Output of a DFT surrogate for materials that may not exist (not simulated directly)

Ir₄FeHf₅ in P4/mmm by ML-r²SCAN => density 16.8 g/cm³
Cs3TaO4 in P-1 by ML-r²SCAN => birefringence 0.022
ZnO in F-43m, point defect Er_Zn, defect formation energy minimized over growth conditions by ML-r2SCAN with HSE06 band edges (remark: further charges may be stable) => formation energy with Fermi level at valence band top (charge 0) 1.06 eV
Ga₂Al₃MnY₈ in C2/c by ML-r²SCAN => lowest plasma frequency 1.24 eV
Mg4In10Fe3Rh6Pb in P3m1 by ML-r²SCAN => predicted band gap with spin-orbit coupling 0.00 eV
Sr2Ta2O7 in Cmc21, (010) surface, from the bulk band edges by ML-r²SCAN => electron affinity 3.40 eV
Zn₄Cu₂Y₃ in C2/m by ML-r²SCAN => permittivity at 633 nm (ε1) -11.8
Mg6PtCu2 in P-62m by ML-r²SCAN => longitudinal sound speed 4.61 km/s
Am2O2S in I4/mmm by ML-r²SCAN (remark: probably metallic, and in good metals electrons carry most of the heat) => minimum lattice thermal conductivity 0.648 W/(m K)
CaIn₄BeS₈ in R3m, at 300 kelvin by ML-r²SCAN => tunnelling percent of conductivity 13.6
CuInMg₂Sc₂ in P-6m2 by ML-r²SCAN => transverse sound speed 2.93 km/s
Al₂CuO₄ in I4₁/amd by ML-r²SCAN => vibrational free energy (1000 K) -148 meV/atom